# Surrogate-model predictions for real and hypothetical materials (not first-principles results)

Task: estimate the ML-r²SCAN result for Cr₄Bi₂Sb₆TeMo₃O₃₂ (C2/c) (remark: without LO-TO splitting).
Answer: highest zone-center phonon 899 cm⁻¹

Q: What does ML-r²SCAN give for the (001) surface of Sr2OS (Pmmn)?
A: The ionization energy is 4.2 eV.

Q: What does ML-r2SCAN+rVV10 give for K₃GaS₃ (P2₁/c) (300 K)?
A: The isotopically pure lattice thermal conductivity is 0.5 W/(m K).

Task: estimate the ML-r²SCAN result for the (100) surface of Cs3RbNb8O22 (C2/c).
Answer: ionization energy 4.7 eV

Task: estimate the ML-RPBE result for a (110)-oriented surface of Ta₁₈V₂Fe₃Mo (I4/mmm).
Answer: adsorption energy of N by RPBE -2.5 eV

Q: What does ML-HSE06 give for the S_Br defect in ordered MgBr₀.₅Cl₁.₅ (R-3m) (remark: further charges may be stable)?
A: The transition level above valence band (+1/0) is 1.3 eV.

Q: What does ML-r²SCAN give for amorphous Hf77Ti18Nb5 oxide (remark: a learned potential made the glass)?
A: The static dielectric constant is 21.

Q: What does ML-HSE06 give for amorphous Si57Ti43 oxynitride with 33% N (remark: a learned potential made the glass)?
A: The estimated gap with tail states is 2.9 eV.

Q: What does ML-r2SCAN+rVV10 give for the Sb–Ge antisite pair in GeSb₄Se₈ (F-43m) (charge: 0)?
A: The energy to exchange two nearby atoms is 0.9 eV.

Q: What does ML-HSE06 with spin–orbit coupling give for AlAs₀.₈₁₂₅P₀.₁₈₇₅/Si₀.₃₄₃₇₅Ge₀.₆₅₆₂₅ grown on Ge(001) (remark: this method failed a lab check)?
A: The hole barrier from the first layer into the second is -1.0 eV.

Q: What does ML-r2SCAN+rVV10 give for the CoSi₂(111)/single-layer PtTe₂ contact?
A: The unrelaxed work of separation is 0.9 J/m².

Q: What does ML-r²SCAN give for SrCu6Ga6 (Cm)?
A: The plasma frequency is 4.8 eV.